Machine-learning estimates, not calculations

{"formula": "cubic Nb(110) on cubic V3Si(110)", "xc": "estimated r2SCAN+rVV10", "work of separation [J/m²]": 4.8}
{"formula": "rhombohedral Bi4Se3(0001) on rhombohedral RbLuO2(10-14)", "xc": "estimated r2SCAN+rVV10", "remark": "this method failed a lab check: work of separation", "work of separation [J/m²]": 0.4}